ML estimates (not first-principles results).

Crystal	Space group	Functional	Shear modulus [GPa]
Gd$_{20}$Rb$_{2}$K$_{3}$H$_{15}$Br$_{40}$	Pm, No. 6	ML-r2SCAN+rVV10	13.4
Ag$_{2}$Pd$_{2}$Mg$_{3}$	P3$_{1}$21, No. 152	ML-r2SCAN	28.2